Estimates, from a fitted model

For each compound: ML-estimated band-gap energy [electron-volts]; ML-estimated Debye temperature [kelvin]; ML-estimated polycrystalline bulk modulus [GPa]
F-43m In0.3Ga0.7Sb 0.48, 240, 54
CeBrS 2.5, 230, 49.2
Ba0.95Sn0.05Ga4Se7 2.7, 220, 39.9
MgAgSbO4 2.7, 400, 123
PtBr2 (platinum(II) bromide) (C2/c) 1.8, 120, 18.0
Ga5Sb4P 0.9, 290, 64
AlSc2P3 1.0, 480, 91
Lu0.95Y0.05PO4 8.6, 490, 169
BaZn1.84Cd0.16As2 0.39, 270, 55
P4/nmm MgNdAsO 2.0, 360, 82
AgCdPS3 2.6, 210, 41.2
MgTlBr3 4.0, 150, 20.8
Ni2Ga4ZrSrO11 3.4, 520, 180
HgSrSiSe4 2.6, 190, 38.0
Ge0.995Mn0.005O2 4.6, 550, 121
Mo2ZnBaSe8 1.4, 180, 27.6
ZnGaAsS 2.1, 330, 75
P2/c ZnW0.41Mo0.59O4 3.2, 380, 155
KTlP2Se8 2.0, 150, 17.2
KGeBr3 (potassium germanium bromide) 2.9, 140, 11.8
BiAg2KO3 2.3, 190, 34.3
AlAs0.1Sb0.9 1.6, 300, 58
K0.85Na0.15EuS2 1.8, 240, 42.0
Zn0.8Cd2.2P2 0.9, 240, 65
Ga0.9B0.1As 1.4, 350, 80
Al2Ba3O6 5.3, 350, 95
Mg3S3O10 8.1, 560, 70
KCs2PS4 3.6, 160, 16.6
Pn-3m Cu1.2Zn0.8O 2.0, 270, 113
Fm-3m N2H8Te0.96Se0.04Cl6 2.9, 200, 11.6
Sb6Ge6Se17 1.1, 200, 37.6
LaCo0.96Cu0.04O3 0.48, 410, 148